cubic CaPdSi3 [No. 223], (211) surface; ML-DFT (r2SCAN); work function Φ 3.95 eV
Si18.1P13.1O68.8 glass; ML-r²SCAN+rVV10 (remark: a learned potential made the glass); formation energy -2.64 eV/atom
yttrium-gallium-phosphorus-sulfur glass (37 at.% Y, 10 at.% Ga, 12 at.% P and 41 at.% S); ML-r²SCAN with HSE06's shift (remark: a learned potential made the glass; this method failed a lab check); predicted Tauc band gap 2.46 eV
monoclinic F21Mg3YZr3 [No. 6], at 300 K; ML-DFT (r2SCAN); κ_lat without phonon-isotope scattering 1.58 W/m·K
a-La0.6Hf0.4O1.46N0.16/indium antimonide interface; ML-r²SCAN with hybrid band edges (remark: a learned potential made the glass; this method failed a lab check); conduction band offset (CBO, La0.6Hf0.4O1.46N0.16 relative to InSb) 3.08 eV
tetragonal InNaSe4Zn2 [No. 82], (110) surface; ML-DFT (r2SCAN); γ_surf 0.39 J m-2
niobium diboride/zinc sulfide (001); ML-DFT (r2SCAN); interface energy per unit area 0.84 J m-2
TiNi4Si [C2/m]; ML-DFT (r2SCAN); unscreened plasma frequency 3.69 eV
tetragonal Bi2F4MgTe2 [No. 139], (001) surface; ML-DFT (r2SCAN); γ_surf 0.23 J m-2
osmium(0001)/beryllium aluminate (100) (olivine type); ML-r²SCAN+rVV10 with HSE06 band edges; n-type barrier height 5.38 eV
monoclinic N2Sc4Zr [No. 11], N diffusion via vacancies, path: the easiest; ML-r²SCAN on a learned potential's paths; activation energy for migration 2.60 eV
trigonal CuH16PtC4N8O4 [No. 143]; ML-r²SCAN+rVV10; m_e* 22.9 m_e
orthorhombic Al3Ba6Bi2IrO15 [No. 36], (010) surface; ML-DFT (r2SCAN); E_vac − E_VBM 2.48 eV
cubic CdSe4Y2 [No. 227]; ML-r²SCAN and r²SCAN+rVV10; high-frequency dielectric constant 6.49
C16H17N [P21]; ML-DD-r²SCANH with spin-orbit coupling; predicted energy gap 5.85 eV
tetragonal Lu2O7Pb4 [No. 111], (001) surface; ML-DFT (r2SCAN); E_vac − E_VBM 4.63 eV
tantalum disilicide/AlGaN2(000-1); ML-r²SCAN with HSE06 band edges (remark: this method failed a lab check); n-type barrier height 0.83 eV
monoclinic O8Pd3Zn2 [No. 12]; ML-r²SCAN+U (remark: without LO-TO splitting); ω_max(Γ) 662 cm^-1
P4mm barium titanate (110)/Fm-3m barium selenide (111); ML-r²SCAN+rVV10 (remark: this method failed a lab check); interface separation energy 0.76 J m-2
Zr3Ti4Nb9Zn2Cu6 [P3m1]; ML-DFT (r2SCAN); shear modulus 45.5 GPa
KCuAu2S2 [C2/m]; ML-hybrid DFT (HSE06); predicted energy gap 1.89 eV
orthorhombic AuCu10Ge5Tb2 [No. 62]; ML-DFT (r2SCAN); unscreened plasma frequency 3.43 eV
La16.4Ti13.8Lu7.1O62.8 glass; ML-DFT (r2SCAN) (remark: a learned potential made the glass); ε(0) 22.1
MoNi4/Ga2AsSb(001); ML-DFT (r2SCAN); interface energy per unit area 0.60 J m-2